* NaAg₇Cl₁₂ (211) surface [Im3̄]: ML-r²SCAN E_surf 0.22 J/m²
* Zr₄TiN₂O₇ [C2]: ML-r²SCAN mean linear CTE at 300 K 7.6 ×10⁻⁶ K⁻¹
* zirconium digermanide (021) surface [Cmcm]: ML-RPBE E_ads(H) from RPBE -0.03 eV
* LaGaO3/SrHfO3 on BaSn0.25Ti0.75O3(001): an ML model of a dielectric-dependent hybrid+SOC (remark: this method failed a lab check) electron barrier from LaGaO₃ into SrHfO₃ 0.53 eV